Surrogate-model predictions

According to ML-predicted HSE06, the Ga-Sn pair (Ga_Zn–Sn_Zn) in InGaZnO4 (P2/m) (ordered alloy) has a binding energy E_b for Ga_Zn^{+} + Sn_Zn^{2+} ⇌ (Ga_Zn–Sn_Zn)^{3+} (positive = bound) of -0.68 eV.

At the estimated HSE06 level, the Cl-Cu pair (Cl_i–Cu_i) in MgO (Fm-3m) shows a binding energy E_b for neutral defects (positive = bound) of 2.67 eV.

At the ML-estimated HSE06 level, the Mg-W pair (Mg_Mo–W_Mo) in 2H-MoS2 shows a binding energy E_b for Mg_Mo^{-} + W_Mo^{0} ⇌ (Mg_Mo–W_Mo)^{-} (positive = bound) of 0.03 eV.

According to surrogate HSE06, the Cl-Mn pair (Cl_N–Mn_Al) in wurtzite AlN has a binding energy E_b for Cl_N^{0} + Mn_Al^{-} ⇌ (Cl_N–Mn_Al)^{-} (positive = bound) of 0.99 eV.